{"compound": "non-crystalline Si₂₀.₉Ta₈.₄Sr₇.₃O₄₉.₄N₁₃.₉", "method": "ML-DFT (r2SCAN)", "remark": "a learned potential made the glass", "energy of formation per atom [eV per atom]": -2.55}
{"compound": "Fe₄NiPr", "space_group": "I4/mmm, no. 139", "method": "ML-DFT (r2SCAN)", "bulk modulus [GPa]": 113}